Au2O(TeO3)2 (Pba2, #32) | ML-r2SCAN+rVV10 and r2SCAN | largest harvesting figure 2.32 GPa
Ba3Y4Ni3Bi3I3O27 (P1, #1) | ML-r2SCAN | largest harvesting figure 2.28 GPa